## melt-quenched amorphous Ga₄₀Te₅₂Se₈
ML-r²SCAN+rVV10 results
remark: a learned potential made the glass
volumetric mass density: 5.28 g/cm3

## melt-quenched amorphous (SiO₂)₀.₅₄(WO₃)₀.₄₆
ML-r²SCAN+rVV10 results
remark: a learned potential made the glass
volumetric mass density: 3.93 g/cm3

## melt-quenched amorphous (SiO₂)₀.₆₉₄(GeO₂)₀.₂₈₆(Al₂O₃)₀.₀₂
ML-r²SCAN+rVV10 results
remark: a learned potential made the glass
volumetric mass density: 2.65 g/cm3

## melt-quenched amorphous (SiO₂)₀.₇₀₇(TiO₂)₀.₁₈₈(P₂O₅)₀.₀₆₆(B₂O₃)₀.₀₃₉
ML-r²SCAN+rVV10 results
remark: a learned potential made the glass
volumetric mass density: 2.38 g/cm3

## melt-quenched amorphous (BaO)₀.₆₇₄(SnO₂)₀.₂₅₇(Ga₂O₃)₀.₀₇
ML-r²SCAN+rVV10 results
remark: a learned potential made the glass
volumetric mass density: 5.64 g/cm3

## amorphous Ge31As5Se34Te30
ML-r²SCAN+rVV10 results
remark: a learned potential made the glass
volumetric mass density: 4.82 g/cm3

## melt-quenched amorphous (Y₂O₃)₀.₂₇₈(ZrO₂)₀.₄₉₆(La₂O₃)₀.₂₂₆
ML-r²SCAN+rVV10 results
remark: a learned potential made the glass
volumetric mass density: 5.60 g/cm3

## melt-quenched amorphous Sb₂₈Te₅₀Se₂₂
ML-r²SCAN+rVV10 results
remark: a learned potential made the glass
volumetric mass density: 5.66 g/cm3

## melt-quenched amorphous Nb₁₆Zr₁₀Se₇₄
ML-r²SCAN+rVV10 results
remark: a learned potential made the glass
volumetric mass density: 4.73 g/cm3

## amorphous In76Al16Ni8 oxide
ML-r²SCAN+rVV10 results
remark: a learned potential made the glass
volumetric mass density: 6.32 g/cm3

## a-Co₇₂Ga₁₇B₁₁
ML-r²SCAN results
remark: a learned potential made the glass
volumetric mass density: 8.48 g/cm3

## melt-quenched amorphous (SiO₂)₀.₅₆(SrO)₀.₂₂(CaO)₀.₂₂
ML-r²SCAN+rVV10 results
remark: a learned potential made the glass
volumetric mass density: 3.12 g/cm3

## amorphous Bi67Nb33 oxide
ML-r²SCAN+rVV10 results
remark: a learned potential made the glass
volumetric mass density: 7.27 g/cm3

## amorphous Ge24Te46Se30
ML-r²SCAN+rVV10 results
remark: a learned potential made the glass
volumetric mass density: 4.94 g/cm3

## melt-quenched amorphous (B₂O₃)₀.₄(Na₂O)₀.₂₆₇(SiO₂)₀.₃₃₃
ML-r²SCAN+rVV10 results
remark: a learned potential made the glass
volumetric mass density: 2.17 g/cm3

## melt-quenched amorphous (SiO₂)₀.₅₃₆(MgO)₀.₂₇₄(La₂O₃)₀.₁₁₉(B₂O₃)₀.₀₇₁
ML-r²SCAN+rVV10 results
remark: a learned potential made the glass
volumetric mass density: 3.55 g/cm3

## amorphous As78La22 oxide
ML-r²SCAN+rVV10 results
remark: a learned potential made the glass
volumetric mass density: 4.69 g/cm3

## melt-quenched amorphous (HfO₂)₀.₅₅(SiO₂)₀.₄₅
ML-r²SCAN+rVV10 results
remark: a learned potential made the glass
volumetric mass density: 6.01 g/cm3

## melt-quenched amorphous Ge₉₂Si₈
ML-r²SCAN+rVV10 results
remark: a learned potential made the glass
volumetric mass density: 5.24 g/cm3

## melt-quenched amorphous Ge₂₅Si₃₉Se₃₆
ML-r²SCAN+rVV10 results
remark: a learned potential made the glass
volumetric mass density: 3.84 g/cm3

## melt-quenched amorphous (Ta₂O₅)₀.₄₉₁(In₂O₃)₀.₁₈₁(SiO₂)₀.₂₇₆(Ga₂O₃)₀.₀₅₂
ML-r²SCAN+rVV10 results
remark: a learned potential made the glass
volumetric mass density: 6.56 g/cm3

## amorphous Al67Zr21Si12 oxynitride with 33% N
ML-r²SCAN+rVV10 results
remark: a learned potential made the glass
volumetric mass density: 3.71 g/cm3

## amorphous Co61B35Zr4
ML-r²SCAN results
remark: a learned potential made the glass
volumetric mass density: 7.81 g/cm3

## amorphous Sn48Zn30Mo22 oxide
ML-r²SCAN+rVV10 results
remark: a learned potential made the glass
volumetric mass density: 6.19 g/cm3

## a-Co₇₄Zr₆B₂₀
ML-r²SCAN results
remark: a learned potential made the glass
volumetric mass density: 8.21 g/cm3

## melt-quenched amorphous (SnO₂)₀.₅₃₉(Al₂O₃)₀.₁₉₈(SiO₂)₀.₂₆₃
ML-r²SCAN+rVV10 results
remark: a learned potential made the glass
volumetric mass density: 4.66 g/cm3

## melt-quenched amorphous La₀.₆₂Al₀.₃₅Zr₀.₀₃O₀.₉₀₅N₀.₄₀₇
ML-r²SCAN+rVV10 results
remark: a learned potential made the glass
volumetric mass density: 5.43 g/cm3

## melt-quenched amorphous (HfO₂)₀.₄₂(SiO₂)₀.₃₄(SrO)₀.₁₆(ZrO₂)₀.₀₈
ML-r²SCAN+rVV10 results
remark: a learned potential made the glass
volumetric mass density: 5.80 g/cm3

## melt-quenched amorphous (HfO₂)₀.₈₆(SiO₂)₀.₁₄
ML-r²SCAN+rVV10 results
remark: a learned potential made the glass
volumetric mass density: 8.50 g/cm3

## a-Si34.6Al1.1O51.5N12.9
ML-r²SCAN+rVV10 results
remark: a learned potential made the glass
volumetric mass density: 2.43 g/cm3

## melt-quenched amorphous Ti₈₉As₆Se₅
ML-r²SCAN+rVV10 results
remark: a learned potential made the glass
volumetric mass density: 4.73 g/cm3

## melt-quenched amorphous Si₀.₅₇B₀.₄₃O₀.₀₈₅N₁.₁₃₃
ML-r²SCAN+rVV10 results
remark: a learned potential made the glass
volumetric mass density: 2.77 g/cm3